Crystal & Method & Free energy of segregation to grain boundaries [eV] \\
\hline
Ni alloyed with Ru (T = 700 K) & ML-r2SCAN meta-GGA & -0.23 \\
C solute in hcp Co at 600 K & ML-r2SCAN meta-GGA & -0.56 \\
Ag alloyed with Cl (T = 400 K) & ML-r2SCAN meta-GGA & -0.54 \\
Y solute in hcp Co at 600 K & ML-r2SCAN meta-GGA & -1.37 \\
P in Mo at 450 K & ML-r2SCAN meta-GGA & -1.84 \\
Al alloyed with Cd (T = 750 K) & ML-r2SCAN meta-GGA & -0.37 \\
La in Ag at 550 K & ML-r2SCAN meta-GGA & -0.94 \\
Mg in Ni at 500 K & ML-r2SCAN meta-GGA & -0.58 \\
Ni alloyed with Br (T = 550 K) & ML-r2SCAN meta-GGA & -1.27 \\
Al alloyed with Re (T = 500 K) & ML-r2SCAN meta-GGA & -0.30 \\
Hg in Ni at 400 K & ML-r2SCAN meta-GGA & -0.83 \\
Ru alloyed with Ir (T = 650 K) & ML-r2SCAN meta-GGA & -0.16 \\
W alloyed with Cd (T = 850 K) & ML-r2SCAN meta-GGA & -1.42 \\
Ru alloyed with Li (T = 500 K) & ML-r2SCAN meta-GGA & -0.51 \\
Ta alloyed with Sn (T = 500 K) & ML-r2SCAN meta-GGA & -0.45 \\
Li in Pt at 800 K & ML-r2SCAN meta-GGA & 0.03 \\
Ni alloyed with Ru (T = 850 K) & ML-r2SCAN meta-GGA & -0.23 \\
Cu alloyed with Fe (T = 400 K) & ML-r2SCAN meta-GGA & -0.16 \\
Al alloyed with Pd (T = 550 K) & ML-r2SCAN meta-GGA & -0.38 \\
Tc in Ni at 750 K & ML-r2SCAN meta-GGA & -0.22 \\
Sc in Rh at 650 K & ML-r2SCAN meta-GGA & -0.46 \\
Al in Ru at 450 K & ML-r2SCAN meta-GGA & -0.37 \\
Ru alloyed with Nb (T = 850 K) & ML-r2SCAN meta-GGA & -0.32 \\
Pd alloyed with O (T = 550 K) & ML-r2SCAN meta-GGA & -0.57 \\
Ni alloyed with F (T = 750 K) & ML-r2SCAN meta-GGA & -1.43 \\
Sn in Ru at 500 K & ML-r2SCAN meta-GGA & -0.70 \\
Pd alloyed with Mn (T = 600 K) & ML-r2SCAN meta-GGA & -0.01 \\
Al alloyed with W (T = 900 K) & ML-r2SCAN meta-GGA & -0.34 \\
Ru alloyed with Ir (T = 800 K) & ML-r2SCAN meta-GGA & -0.15 \\
C solute in hcp Co at 650 K & ML-r2SCAN meta-GGA & -0.55 \\
Co alloyed with Mg (T = 750 K) & ML-r2SCAN meta-GGA & -0.51 \\
Co alloyed with Cl (T = 450 K) & ML-r2SCAN meta-GGA & -1.26 \\